Machine-learning estimates, not calculations

Compound & Symmetry & Case & Theory & Binding energy of the complex (positive means attraction) for K$_\text{Hf}^{-3}$ + O$_\text{i}^{-2}$ → (K$_\text{Hf}$-O$_\text{i}$)$^{-5}$ [eV] \\
\hline
o-hafnia & Pca2$_{1}$ & K$_\text{Hf}$–O$_\text{i}$ center & ML-predicted DFT-HSE06 & 0.03 \\